RuPt2O6 (C2/m) was studied in ML-r2SCAN+rVV10 (remark: without LO-TO splitting), where its highest zone-center phonon equals 645 cm-1.
Within ML-r2SCAN+rVV10, Nb(110) on ScPO4(100) (zircon structure) (remark: this method failed a lab check) is found to have a work of separation of 1.16 J/m².
Within ML-r2SCAN+rVV10, Zn(0001) on C-ended Ti3AlC(001) (antiperovskite structure) (remark: this method failed a lab check) is found to have a work of separation of 2.06 J/m².
Within ML-r²SCAN, the (111) W3Ni surface (Pm-3m) is found to have a work function of 4.96 eV.
CdON3H6Br3 (C2/c) was studied in ML-r2SCAN+rVV10, where its hole mass equals 3.23 m_e.
Within ML-r2SCAN with HSE06 band edges, Li on Mg's site in LuMg2Cr3S8 (R-3m) (remark: further charges may be stable) is found to have a transition level above valence band (0/-1) of 0.43 eV.
Within ML-r²SCAN, ZnFr3H5 (I4/mcm) is found to have an electron effective mass of 0.65 m_e.
Within ML-r²SCAN, the (10-10) surface of Mn2Os(CN)6 (P-31m) is found to have an ionization potential of 6.06 eV.